README: all listed values are machine-learned estimates of what the stated method would give and should not be cited as calculations or measurements. Some random noise has been added.

Turning to an overlayer of Os(0001) on Ga2O3(100) (β-gallia structure) with 8.5 atoms/nm² of F at the buried interface (remark: not checked against measurements), the ML-predicted r2SCAN work of adhesion (energy per area to part the interface into relaxed surfaces, leaving the impurity where the energy is lower) amounts to 0.1 J/m2.
For reference, the ML-predicted HSE06 neutral-state binding energy for the first-neighbour pair formed by the Pd_Si substitutional defect and the Hf interstitial in silicon is 2.24 eV.
For an interstitial Pt atom at the interface of Sc2Pt on Si(111) (remark: an idealized interface), we find the ML-predicted r2SCAN dopant segregation energy (positive if the dopant prefers the semiconductor interior to every interface site) to be -1.4 eV.
Our ML-predicted r2SCAN estimate of the interface segregation energy (lowest-energy interface site minus semiconductor bulk site) for N substituting for Si at the buried interface of HfGe2-covered Si(001) (remark: an idealized interface) is about -1.2 eV.
Method: ML-predicted r2SCAN; property: relaxed work of separation (impurity left on the energetically preferred surface); structure: PdCoO2(01-12) (delafossite structure) covered first with 7.0e14 atoms/cm² of Cl and then with Fe(110) (remark: not checked against measurements); value: 0.2 J/m2.
According to ML-predicted r2SCAN, the best-site segregation energy (interface minus semiconductor interior) for the Ni interstitial located at the SiGe(001)/amorphous ScTaO4 boundary (remark: an idealized interface; a learned potential made the glass) equals 0.0 eV.
With exchange and correlation described by ML-predicted HSE06, the neutral binding energy (referenced to the two isolated neutral defects, positive if pairing is favoured) for substitutional Cu on the Ge site and an interstitial Ag atom in adjacent positions in the SiGe (F-43m) lattice is 1.9 eV.
When Si containing one Ti atom in place of a host Si atom and a single Ru interstitial as nearest neighbours is treated with ML-predicted HSE06, the neutral complex binding energy is about 1.21 eV.
